{"compound": "Ag3TaSe3S", "space_group": "R3m", "system": "point defect V(S)[0], S-rich conditions", "method": "ML-r2SCAN", "defect formation energy without geometry optimisation [eV]": 3.7}
{"compound": "SiZrO4", "space_group": "P-4m2", "system": "neutral Si vacancy, Si-rich", "method": "ML-r2SCAN", "defect formation energy without geometry optimisation [eV]": 16}
{"compound": "strontium thorate", "space_group": "Pnma", "system": "point defect V(Sr)[0], Sr-rich conditions", "method": "ML-r2SCAN", "defect formation energy without geometry optimisation [eV]": 10}
{"compound": "Mo5B2P", "space_group": "I4/mcm", "system": "point defect V(P)[0], P-rich conditions", "method": "ML-r2SCAN", "defect formation energy without geometry optimisation [eV]": 3.0}
{"compound": "CdAl4Sb4S", "space_group": "R3m", "system": "point defect V(Al)[0], Al-rich conditions", "method": "ML-r2SCAN", "defect formation energy without geometry optimisation [eV]": 3.6}
{"compound": "Ag2RhF6", "space_group": "P42/mnm", "system": "neutral Ag vacancy, Ag-rich", "method": "ML-r2SCAN", "defect formation energy without geometry optimisation [eV]": 1.6}
{"compound": "Y7Ga10C3N11", "space_group": "R-3m", "system": "point defect V(N)[0], N-rich conditions", "method": "ML-r2SCAN", "defect formation energy without geometry optimisation [eV]": 3.0}
{"compound": "titanium(IV) telluride", "space_group": "P-3m1", "system": "point defect V(Te)[0], Te-rich conditions", "method": "ML-r²SCAN+rVV10", "defect formation energy without geometry optimisation [eV]": 2.5}